Predictions of a model fitted to DFT:

At the ML-DFT (r2SCAN) level, In2O (diindium monoxide) (P-3m1, no. 164) shows an unscreened plasma frequency of 5.52 eV.
At the ML-r2SCAN+U level, MgNi3Hg8F24 (Pmn21) shows an enthalpy of formation of -1.98 eV atom⁻¹.
At the ML-DFT (r2SCAN) level, ZrTi2Nb6 (C2/m, no. 12) shows an incompressibility of 143 GPa.
According to ML-r2SCAN+rVV10, the Ag3ZrTe4 (211) surface (P-43m, no. 215) has a surface energy γ of 0.44 J/m^2.
At the ML-DFT (r2SCAN) level, Hf4Zr3Sc18Mn4In5 (P4mm, no. 99) shows an enthalpy of formation of -0.18 eV atom⁻¹.
According to ML-DFT (r2SCAN), MnNi5As (P4/mmm, no. 123) has an enthalpy of formation of -0.18 eV atom⁻¹.
At the ML-DFT (r2SCAN) level, La2MgAl2 (P4/mbm, no. 127) shows an enthalpy of formation of -0.34 eV atom⁻¹.
At the ML-r2SCAN on a learned potential's paths level, O vacancy hopping in Rh2Ru2O7 (Fd-3m, no. 227) (ion charge: -2, path: the easiest) shows a migration barrier E_m of 1.60 eV.
According to ML-DFT (r2SCAN), the CaB2TeO6 (100) surface (P21/c, no. 14) has a surface energy γ of 0.44 J/m^2.
At the ML-r2SCAN+rVV10 level, NiPd3Bi8 (P2/m, no. 10) shows a G of 26.2 GPa.
According to ML-r2SCAN+D4, the GaSbS3 (01-18) surface (R3m, no. 160) has a surface energy γ of 0.27 J/m^2.
According to ML-hybrid DFT (HSE06), AuGa3O6 (P4/mbm, no. 127) has an optical permittivity ε_opt of 4.36.
According to ML-DFT (r2SCAN), InP(001) contacted by Be4B has a γ_int of 1.14 J/m^2.
At the ML-hybrid DFT (HSE06) level, the C28H22Cl4O4 (211) surface (P-1, no. 2) (from the bulk band edges) shows an ionization potential (IP) of 6.09 eV.
At the ML-DFT (r2SCAN) level, P solute in Cu at 700 K shows a Gibbs energy of GB segregation of -0.85 eV.
At the ML model of a dielectric-dependent hybrid + spin-orbit coupling level, the KNbO3/SrZr0.75Hf0.25O3 heterojunction on PrScO3(001) (remark: this method failed a lab check) shows a band offset VBM(KNbO3) − VBM(SrZr0.75Hf0.25O3) of 0.60 eV.
According to ML-RPBE, the (001) surface of PdW2NO2 (C2) has an energy of oxygen adsorption with the revised Perdew–Burke–Ernzerhof (RPBE) functional of 0.90 eV.
At the ML-DFT (r2SCAN) level, Li5MgN4 (P4/m, no. 83) shows an enthalpy of formation of -0.41 eV atom⁻¹.
At the ML-DFT (r2SCAN) level, the Sc3Ir2Cu (133) surface (Cmmm, no. 65) shows a WF of 3.61 eV.
According to ML-DFT (r2SCAN), Ca4Au5Ge3 (Cm, no. 8) has an enthalpy of formation of -0.74 eV atom⁻¹.
According to ML-DFT (r2SCAN), AgInCr4Te8 (F-43m, no. 216) has a G of 22.5 GPa.
According to ML-r2SCAN+rVV10, an orthorhombic ScAlN2(010) [wurtzite (10-10)]/hexagonal Nb4AlC3(0001) junction (remark: this method failed a lab check) has a work of separation W_sep of 2.79 J/m^2.
According to ML-DFT (r2SCAN), AlAs(001) contacted by NiSb has a γ_int of 1.02 J/m^2.
According to ML-DFT (r2SCAN), Y2AuGe2 (C2/m, no. 12) has an enthalpy of formation of -0.90 eV atom⁻¹.
At the ML-hybrid DFT (HSE06) level, Li2ZnSnS4 (I-42m, no. 121) shows an optical permittivity ε_opt of 4.62.
According to ML-r2SCAN+U, MgCo(SeO4)2 (I-4m2, no. 119) (absolute temperature 300 K) has an isotopically pure lattice thermal conductivity of 2.06 W/(m K).
At the ML-DFT (r2SCAN) level, amorphous Ti77Ni23 oxide (remark: a learned potential made the glass) shows a static relative permittivity ε_r of 28.2.
At the ML-r2SCAN+rVV10 level, RhSnP4 (C2/m, no. 12) shows an enthalpy of formation of -0.32 eV atom⁻¹.
At the ML-DD-RSH-CAM level, interstitial H in PtS2 (P-3m1) (remark: further charges may be stable) shows an ε(1+/0) − E_v of 0.83 eV.
According to ML-r2SCAN+rVV10, ZnCaLaBiO6 (P21) has an incompressibility of 143 GPa.
According to ML-DFT (r2SCAN), amorphous Ga72Ta28 oxide (remark: a learned potential made the glass) has a formation energy per atom (ΔE_f) of -2.50 eV atom⁻¹.
According to ML-DFT (r2SCAN), YBa4 (I4/mmm, no. 139) has an enthalpy of formation of 0.06 eV atom⁻¹.